Calculated results with some random noise added

## diamond-cubic Ge (Fd-3m), P on Ge's site next to P on Ge's site
approximate hybrid DFT (HSE06) results
(+/0) CTL below the CBM: 0.28 eV

## m-HfO2, (Ca_Hf + Si_Hf) complex
approximate hybrid DFT (HSE06) results
remark: some electrons of Ca_Hf–Si_Hf(-3) may be the host's own
(2-/3-) CTL below the CBM: 0.18 eV

## beta-Ga2O3, (Fe_Ga + N_O) complex
approximate hybrid DFT (HSE06) results
remark: the host may rearrange around Fe_Ga–N_O(+5); Fe_Ga–N_O(+5) may not be converged; the host may rearrange around Fe_Ga–N_O(+4); Fe_Ga–N_O(+4) may not be converged
(5+/4+) CTL below the CBM: 3.23 eV

## Si, (Au_Si + Fe_i) complex
approximate hybrid DFT (HSE06) results
(+/0) CTL below the CBM: 0.73 eV

## AlN, (Be_Al + Ca_Al) complex
approximate hybrid DFT (HSE06) results
(-/2-) CTL below the CBM: 4.03 eV

## sinoite (Si2N2O), B_Si center
approximate hybrid DFT (HSE06) results
(0/-) CTL below the CBM: 5.89 eV

## zincblende ZnS (F-43m, #216), (Na_Zn + V_S) complex
approximate hybrid DFT (HSE06) results
(+/-) CTL below the CBM: 1.46 eV

## α-Al2O3 (R-3c), C on Al's site next to N on O's site
approximate hybrid DFT (HSE06) results
remark: C_Al–N_O(+4) has rearranged away from the named sites
(4+/0) CTL below the CBM: 6.22 eV